Approximate values from a learned model for known or invented materials (not first-principles results):

When the β-W(110)/PbZrO3(011) interface, fit 2 is calculated with ML-r2SCAN+rVV10 with HSE06 band edges (remark: this method failed a lab check), the n-type Schottky barrier height is 1.08 eV.
When the YZn(100)/CrSBr(001) interface is calculated with ML-r2SCAN+rVV10 with HSE06 band edges (remark: this method failed a lab check), the n-type Schottky barrier height is 0.33 eV.